None of the values below was calculated or measured; each is a machine-learned estimate of what the named method would yield. Some random noise has been added.

The ML-predicted hybrid DFT (HSE06) association energy (neutral pair from neutral constituents, positive = bound) for the Cu–W complex (Cu$_{\mathrm{i}}$–W$_{\mathrm{i}}$) in cubic yttrium(III) oxide (Ia$\bar{3}$, #206) is 0.7 eV.
ML-predicted DFT (r2SCAN) segregation energy (best interface site versus semiconductor bulk, negative values favour pile-up) for substitutional In located at the SiGe(001)/Hf boundary (remark: an idealized interface): -0.81 eV.
The value we adopt for the ML-predicted DFT (r2SCAN) interfacial dopant segregation energy of Al substituting for Si where HfRh meets Si(111) (remark: an idealized interface) is -1.50 eV.
The ML-predicted hybrid DFT (HSE06) value of the Eb (positive = bound) for neutral pair from neutral constituents for a N–Br defect pair (N(Si)–Br(Si)) in diamond cubic Si (Fd-3m, No. 227) is 2.77 eV.
Next is F_O–Al_i in anatase titania, where ML-predicted hybrid DFT (HSE06) puts the association energy for neutral pair from neutral constituents (isolated defects minus complex) at -0.38 eV.
With the ML-predicted DFT (r2SCAN) functional, the segregation energy for interstitial Pt where Ni3Si (Cu3Au type) meets SiGe(001) (remark: an idealized interface) works out to -2.1 eV.
Within ML-predicted r2SCAN+rVV10, the relaxed interfacial work of separation for the Bi(0001)/TaN-terminated tungsten carbide-structured TaN(10-11) junction incorporating 6.9 atoms of O per square nanometre (remark: this method has passed no lab check, and failed one on pairs that react) comes to about 0.3 J m⁻².
With ML-predicted hybrid DFT (HSE06), the complex binding energy (neutral defects, isolated defects minus complex) for Co_i–Te_S in zinc-blende ZnS (F-43m) is about 0.23 eV.
For B on Ge's site next to interstitial Ni in diamond-cubic Ge (Fd-3m), the pair binding energy for neutral defects (isolated defects minus complex) at the ML-predicted hybrid DFT (HSE06) level of theory is 1.0 eV.
Checked the ML-predicted hybrid DFT (HSE06) binding energy for neutral pair from neutral constituents (> 0 is attractive) for a Sc interstitial defect paired with Mg substituting for B in hexagonal BN and got 6.7 eV.
In ML-predicted DFT (r2SCAN), the interfacial segregation energy (energy at the preferred interface site, taking the semiconductor interior as zero) associated with Se substituting for Ge sitting between the Pt2Sn3 film and the Ge(110) surface (remark: an idealized interface) is -2.2 eV.
ML-predicted hybrid DFT (HSE06) puts the binding energy of the complex (positive = bound) for neutral pair from neutral constituents for interstitial Mn next to interstitial Ru in HfSiO4 (I41/amd) at 0.2 eV.
If you need the binding energy (positive if they attract) (between neutral defects) for the Cr_{Al}–Cᵢ complex in aluminium arsenide, ML-predicted hybrid DFT (HSE06) gives 2.52 eV.
Modelling the Au(111)/VB(101) junction incorporating a sheet density of 7.4e14 Zr atoms per cm² (remark: this method has passed no lab check, and failed one on pairs that react) with ML-predicted r2SCAN+rVV10, one finds that the interfacial work of separation is about 3.5 J m⁻².
Applied to the K(110)/LaB6(111) interface with 10.7 B atoms per square nanometre (remark: this method has passed no lab check, and failed one on pairs that react), ML-predicted r2SCAN+rVV10 gives the work of separation (relaxed separated slabs minus the joined interface, per unit area, with the impurity on its preferred side) as about 1.62 J m⁻².
For the Nb interstitial located at the Si(111)/Lu (hcp) boundary (remark: an idealized interface), the ML-predicted DFT (r2SCAN) dopant segregation energy (best interface site relative to the semiconductor interior, negative if the interface is preferred) is -3.3 eV.
